ML estimates for real and hypothetical materials (not simulated directly).

ML-r2SCAN meta-GGA run on Sc5Si3/AlN (0001) contact finished: interface energy = 1.62 J/m²
ML-r2SCAN meta-GGA run on TaPd2/ZnTe (001) contact finished: interface energy = 0.90 J/m²
ML-r2SCAN meta-GGA run on Ta2Co/c-BN (110) contact finished: interface energy = 3.69 J/m²
ML-r2SCAN meta-GGA run on Zr5Ge3/α-Ga2O3 (11-20) contact finished: interface energy = -3.65 J/m²
ML-r2SCAN meta-GGA run on Zr2Si/diamond (111) contact finished: interface energy = 3.09 J/m²
ML-r2SCAN meta-GGA run on SrVO3 on 4H-SiC(000-1) finished: interface energy = -1.76 J/m²
ML-r2SCAN meta-GGA run on Pt2Te3 on O-terminated diamond(001) finished: interface energy = -0.80 J/m²
ML-r2SCAN meta-GGA run on Gd3Si5/c-BN (001) contact finished: interface energy = 3.13 J/m²
ML-r2SCAN meta-GGA run on TiFe2Ga/InAlAs2 (001) contact finished: interface energy = 0.71 J/m²
ML-r2SCAN meta-GGA run on TiCu2Al/GaSb (001) contact finished: interface energy = 0.99 J/m²
ML-r2SCAN meta-GGA run on Nb3In on BP(001) finished: interface energy = 0.93 J/m²
ML-r2SCAN meta-GGA run on TaSn2/H-terminated diamond (001) contact finished: interface energy = 1.10 J/m²
ML-r2SCAN meta-GGA run on PdSi/AlSb (001) contact finished: interface energy = 0.43 J/m²
ML-r2SCAN meta-GGA run on VAu2/3C-SiC (001) contact finished: interface energy = 1.32 J/m²
ML-r2SCAN meta-GGA run on RhTe2 on H-terminated diamond(111) finished: interface energy = -0.23 J/m²
ML-r2SCAN meta-GGA run on ScCo/InAs (110) contact finished: interface energy = -0.22 J/m²
ML-r2SCAN meta-GGA run on ZrVSi/AlP (001) contact finished: interface energy = 0.27 J/m²
ML-r2SCAN meta-GGA run on ScB2 on AlN(000-1) finished: interface energy = 1.44 J/m²
ML-r2SCAN meta-GGA run on Ni2Si/SiGe (110) contact finished: interface energy = 1.19 J/m²
ML-r2SCAN meta-GGA run on CoZn13/Si (111) contact finished: interface energy = 0.80 J/m²
ML-r2SCAN meta-GGA run on CaAl2/c-BN (110) contact finished: interface energy = 3.10 J/m²
ML-r2SCAN meta-GGA run on ScCu2Ga on CdTe(110) finished: interface energy = -0.07 J/m²
ML-r2SCAN meta-GGA run on NiSi2/6H-SiC (0001) contact finished: interface energy = 1.57 J/m²
ML-r2SCAN meta-GGA run on IrSi/AlGaN2 (0001) contact finished: interface energy = 1.52 J/m²
ML-r2SCAN meta-GGA run on NbB2/AlGaSb2 (001) contact finished: interface energy = 1.34 J/m²
ML-r2SCAN meta-GGA run on Ti2Pd/BP (001) contact finished: interface energy = 0.58 J/m²
ML-r2SCAN meta-GGA run on Ti5Si3/Cd2SeTe (110) contact finished: interface energy = 0.66 J/m²
ML-r2SCAN meta-GGA run on Ti3SiC2/AlGaSb2 (001) contact finished: interface energy = -0.23 J/m²
ML-r2SCAN meta-GGA run on V3Rh/AlSb (110) contact finished: interface energy = 0.82 J/m²
ML-r2SCAN meta-GGA run on RuB2/AlGaN2 (000-1) contact finished: interface energy = 1.89 J/m²
ML-r2SCAN meta-GGA run on ScNi2Ga/BeTe (001) contact finished: interface energy = 0.01 J/m²
ML-r2SCAN meta-GGA run on NiSb2/InGaP2 (110) contact finished: interface energy = 0.74 J/m²